Machine-learning estimates, not calculations

ML-estimated r2SCAN+rVV10 predicts that V3B2(110) on VH2(111) has a work of separation (WoS) of 4.24 J/m^2.

ML-estimated r2SCAN+rVV10 predicts that Sr2Ru3O10(100) on Sr2Nb2O7(010) (remark: this method failed a lab check: work of separation) has a work of separation (WoS) of 0.9 J/m^2.

ML-estimated r2SCAN+rVV10 predicts that an Al(111)/anti-CdI2-structured Nb2C(0001) stack (remark: this method has passed no lab check, and failed one on pairs that react) has an interfacial cleavage energy of 3.94 J/m^2.

ML-estimated r2SCAN+rVV10 predicts that Ta2B(211) on NiSb(10-11) has a work of separation (WoS) of 3.62 J/m^2.